Machine-learning estimates, not calculations

ML-predicted r2SCAN+rVV10 run on film of dimolybdenum boride (001) (I4/mcm) on BST50(110) (I4mm) [perovskite (100)] (remark: this method failed a lab check: work of separation) finished: ideal work of separation (W_sep) = 3.4 J/m²
ML-predicted r2SCAN+rVV10 run on I41md TaAs(103) on P-6m2 LiPd(10-11) finished: ideal work of separation (W_sep) = 2 J/m²
ML-predicted r2SCAN+rVV10 run on I-42d MgGeAs2(100) on C2/m Al2O3(100) finished: ideal work of separation (W_sep) = 0.5 J/m²
ML-predicted r2SCAN+rVV10 run on film of HfMo2(110) (Fd-3m) on calcium pyroniobate (110) (Fd-3m) (remark: this method failed a lab check: work of separation) finished: ideal work of separation (W_sep) = 2.1 J/m²